Machine-learning estimates, not calculations

With ML-predicted r2SCAN+rVV10, we obtain for hexagonal NbB$_2$(10$\bar{1}$1) on trigonal Ti$_2$O(0001) an interface separation energy of 4.7 J/m2.